# Approximate values from a learned model for known or invented materials

crystal	space group	theory	linear absorption coefficient (direct transitions, 589 nm) [per μm]
beta-BiTaO4	-	ML-r2SCAN shifted to the HSE06 gap	0
Fr2BiInBr6	P21/c, monoclinic	ML-r2SCAN shifted to the HSE06 gap + SOC	17
SrAlOF3	P21/c, monoclinic	ML-r2SCAN shifted to the HSE06 gap	0
K2ZnF6	Fm-3m, cubic	ML-r2SCAN shifted to the HSE06 gap	0
LaNb5O10	P1, triclinic	ML-r2SCAN+U shifted to the HSE06 gap	25
CsRbSi4O9	P63, hexagonal	ML-r2SCAN shifted to the HSE06 gap	0
NaO2	Cmce, orthorhombic	ML-r2SCAN shifted to the HSE06 gap	0
HfBr4	P2/c, monoclinic	ML-r2SCAN+rVV10 shifted to the HSE06 gap	0
KIn3Cr2O8(OH)6	R-3m	ML-r2SCAN shifted to the HSE06 gap	0
ZnCoAlSe4	I-4	ML-r2SCAN shifted to the HSE06 gap	5
Ba2ZrMnAl4O12	Pmc21, orthorhombic	ML-r2SCAN shifted to the HSE06 gap	0
ThAl6Zn9H2SO18	P-1, triclinic	ML-r2SCAN shifted to the HSE06 gap + SOC	0